Machine-learning estimates, not calculations

ML-estimated r²SCAN+rVV10 run on Ag(111) in contact with C-terminated W₂C(110) (remark: this method has passed no lab check, and failed one on pairs that react) finished: work of separation = 2.1 J m⁻²
ML-estimated r²SCAN+rVV10 run on tetragonal Cr₅B₃(112)/hexagonal La(0001) junction finished: work of separation = 3.4 J m⁻²
ML-estimated r²SCAN+rVV10 run on cubic Laves phase PrPt₂(111)/C15 YRh₂(111) junction finished: work of separation = 4.2 J m⁻²
ML-estimated r²SCAN+rVV10 run on Pm-3n V3Sn(100) on R-3c AlF3(01-12) (remark: this method failed a lab check: work of separation) finished: work of separation = 1.1 J m⁻²
ML-estimated r²SCAN+rVV10 run on hexagonal Tm(0001)/orthorhombic Mo₂C(010) junction finished: work of separation = 4.1 J m⁻²
ML-estimated r²SCAN+rVV10 run on TiSi₂(010) [Fddd]/loellingite FeAs₂(101) junction (remark: this method failed a lab check: work of separation) finished: work of separation = 2.6 J m⁻²
ML-estimated r²SCAN+rVV10 run on AlB2-type YbSi₂(112̄0)/tetragonal Hf₃Te₂(001) junction finished: work of separation = 0.6 J m⁻²
ML-estimated r²SCAN+rVV10 run on P2/c InNbO4(110) on Pm-3m TlCl(110) finished: work of separation = 0.8 J m⁻²
ML-estimated r²SCAN+rVV10 run on orthorhombic TiGe₂(111)/hexagonal SrAs(101̄0) junction (remark: this method failed a lab check: work of separation) finished: work of separation = 1.5 J m⁻²
ML-estimated r²SCAN+rVV10 run on hexagonal Re(101̄1)/cubic LaZn(100) junction finished: work of separation = 3.8 J m⁻²
ML-estimated r²SCAN+rVV10 run on tetragonal Nb₂₁S₈(110)/η′-Cu₆Sn₅(001) junction finished: work of separation = 3.6 J m⁻²
ML-estimated r²SCAN+rVV10 run on cubic ScPt(110)/cubic CsF(100) junction (remark: this method failed a lab check: work of separation) finished: work of separation = 0.7 J m⁻²
ML-estimated r²SCAN+rVV10 run on cubic MgPd(111)/L12 ScRh₃(100) junction finished: work of separation = 3.3 J m⁻²
ML-estimated r²SCAN+rVV10 run on orthorhombic Ca₂Si(100)/cubic CaSe(100) junction finished: work of separation = 0.7 J m⁻²
ML-estimated r²SCAN+rVV10 run on hexagonal Pt₂B(0001)/tetragonal V₃B₂(100) junction finished: work of separation = 4.5 J m⁻²
ML-estimated r²SCAN+rVV10 run on cubic LaTe(100)/half-Heusler YNiSb(100) junction (remark: this method failed a lab check: work of separation) finished: work of separation = 1.8 J m⁻²